{"formula": "(1 1 6)-oriented tetragonal CrBa24Si7O40 surface", "sg": "I-4m2", "xc": "ML-r2SCAN", "VBM depth below vacuum [eV]": 2.47}
{"formula": "(1 0 0)-oriented monoclinic Pt3Pd9MnCaSr surface", "sg": "P21/c", "xc": "ML-r2SCAN", "electron work function [eV]": 3.92}
{"formula": "tetragonal ordered Zn0.75Mg0.25Se", "sg": "I-42m", "case": "native Zn interstitial", "xc": "ML-HSE06", "remark": "further charges may be stable", "trap level E_t − E_v (0/+) [eV]": 2.30}
{"formula": "orthorhombic Zn2BaSi2O7", "sg": "Cmcm", "case": "Ni substitutional on Zn, at the allowed chemical potentials that minimize its formation energy", "xc": "ML-r2SCAN with HSE06 band edges", "remark": "further charges may be stable", "formation energy for E_F in the middle of the band gap [eV]": 0.62}
{"formula": "rhombohedral Mn5Sr6O15", "sg": "R32", "case": "F substitutional on O, at the allowed chemical potentials that minimize its formation energy", "xc": "ML-r2SCAN with HSE06 band edges", "remark": "further charges may be stable", "formation energy for E_F in the middle of the band gap [eV]": 0.70}
{"formula": "trigonal Ir2MgSr3O9", "sg": "P-3m1", "xc": "ML-r2SCAN", "plasma energy [eV]": 2.00}
{"formula": "SrBiO2Br", "sg": "Cmcm", "case": "N on O's site", "xc": "ML-HSE06", "remark": "further charges may be stable", "trap level E_t − E_v (-/0) [eV]": 1.51}
{"formula": "rhombohedral germanium monotelluride", "sg": "R3m", "case": "Ga substitutional on Ge", "xc": "ML-DD-RSH-CAM", "remark": "further charges may be stable", "trap level E_t − E_v (-/0) [eV]": 0.05}
{"formula": "Al2O3–Y2O3–SiO2 glass (37.7 mol% Al2O3, 26.2 mol% Y2O3, 36.1 mol% SiO2)", "xc": "ML-r2SCAN", "remark": "a learned potential made the glass", "estimated band gap including tail states [eV]": 4.44}
{"formula": "P2O5–La2O3–TiO2 glass (65.4 mol% P2O5, 21.5 mol% La2O3, 13.1 mol% TiO2)", "xc": "ML-r2SCAN with HSE06's shift", "remark": "a learned potential made the glass; this method failed a lab check", "estimated band gap energy by the Tauc method [eV]": 4.87}
{"formula": "K(110) [Im-3m]/Ag2SiO3(001) [P212121] interface", "xc": "ML-r2SCAN+rVV10 with HSE06 band edges", "remark": "this method failed a lab check", "n-SBH [eV]": 0.33}
{"formula": "tetragonal manganese gallium oxide", "sg": "I-42m", "case": "absolute temperature 300 K", "xc": "ML-r2SCAN", "monoisotopic lattice thermal conductivity [W/(m K)]": 24.0}
{"formula": "CuAu(101)/rock salt-type ZrC(001)", "xc": "ML-r2SCAN+rVV10", "remark": "this method failed a lab check", "reversible work per unit area to separate the interface into two free surfaces [J/m2]": 2.21}
{"formula": "tetragonal GaCa2Ba", "sg": "I4/mmm", "xc": "ML-r2SCAN", "plasma energy [eV]": 2.57}
{"formula": "Ag2SiTe2Se", "sg": "Cmc21", "case": "(010) surface, from the bulk band edges", "xc": "ML-r2SCAN+rVV10", "VBM depth below vacuum [eV]": 5.18}
{"formula": "glassy Zn61Si39 (at.%)", "xc": "ML-r2SCAN", "remark": "a learned potential made the glass", "ρ [g/cm^3]": 5.06}